Estimates only: a machine-learned model predicted what each named method would give, and no value below is a calculation or measurement. Some random noise has been added.

The estimated HSE06 result for the pair stabilization energy (energy saved by combining two neutral defects into a neutral complex) of Mn occupying one Mo site immediately neighbouring a vacant S site in 1L MoS₂ is about 2.66 eV.
With exchange and correlation described by estimated HSE06, the association energy (neutral pair from neutral constituents, positive means attraction) for H on As's site next to H on As's site in cubic BAs (F-43m) is 0.7 eV.
For the fluorine–yttrium complex (F_Se–Y_Zn) in cubic ZnSe, the complex binding energy (positive = bound) for neutral defects expected from estimated HSE06 is about 0.9 eV.
The short answer is that the estimated HSE06 binding energy for neutral pair from neutral constituents (positive means attraction) for the ruthenium–silicon complex (Ru(La)–Si(O)) in rhombohedral perovskite lanthanum aluminum oxide is 4.96 eV.
